Read every value below as a machine-learned estimate of what the stated method would give, not as a calculation or measurement. Some random noise has been added.

The value we adopt for the ML-predicted HSE06 neutral-interstitial binding energy of the Sc_i defect attached to the dopant-decorated vacancy Te4V in silicon is 0.7 eV.
The attachment energy (one extra neutral interstitial joining a neutral cluster, positive if bound) obtained with ML-predicted HSE06 for the complex formed when the Na_i defect joins the Si2V complex in germanium is about 1.7 eV.
The ML-predicted HSE06 prediction for the interstitial trapping energy (energy before capture minus energy after, neutral charge states throughout) of an extra Co atom between lattice sites trapped by a vacant site bordered by four Se in substitutional positions in silicon is about 0.53 eV.
Note that the ML-predicted HSE06 defect binding energy (pair and separate parts all uncharged, positive means bound) for Zr on the Ge sublattice directly beside the H interstitial in SiGe (F-43m) is about 1.7 eV.
Q: What is the ML-predicted HSE06 defect binding energy (pair and separate parts all uncharged, positive means bound) for the nearest-neighbour configuration of an extra Co atom between lattice sites and substitutional N on the Si site in silicon? A: 1.5 eV.
